Estimated by a model fitted to DFT

1. diiron boride (101) [I4/mcm] deposited on silver aluminum sulfide (101) [I-42d]: estimated r2SCAN+rVV10 (remark: this method failed a lab check: work of separation) interface separation energy 1.48 J/m²